Surrogate-model predictions

| Compound | Theory | Work of separation [J/m²] |
|---|---|---|
| C2/m Hf2Te(001) on I4/m Zr5Te4(110) | surrogate r²SCAN+rVV10 | 1.43 |
| rhombohedral CuInO2(01-12) covered by tetragonal ZnF2(110) | surrogate r²SCAN+rVV10 | 0.71 |